# Learned estimates of DFT results for real and hypothetical materials (not calculations)

Calculations on Li2CaNb4O8 (Cmce) with ML-HSE yield an energy of formation of -2.61 eV per atom.
Calculations on K3Au3Bi2 (P42/nbc) with ML-r²SCAN yield an energy of formation of -0.40 eV per atom.
Calculations on Ti₂VB₂ (P4/mbm) with ML-r²SCAN yield an energy of formation of -0.71 eV per atom.
With ML-r²SCAN, we obtain for La₃Ga₃Si₂Ag₆Pd (I4̄) an energy of formation of -0.45 eV per atom.
With ML-r²SCAN, we obtain for TlB(SeO4)2 (P-3m1) an energy of formation of -1.02 eV per atom.
Calculations on MgPd₂Al₃ (P4̄m2) with ML-r²SCAN yield an energy of formation of -0.60 eV per atom.
Calculations on YCoBC (P4/nmm) with ML-r²SCAN yield an energy of formation of -0.41 eV per atom.
Calculations on Mn₅Pt₂Si₃ (Cmcm) with ML-r²SCAN yield an energy of formation of -0.49 eV per atom.